Crystal & Symmetry & Case & Functional & Remark & Formation energy for E$_F$ in the middle of the band gap [eV] \\
\hline
Mg$_6$CaHf(BO$_3$)$_6$ & #148 & Ga$_{Mg}$ defect, growth conditions most conducive to defect formation & ML-r2SCAN with HSE06 band edges & further charges may be stable & 0.3 \\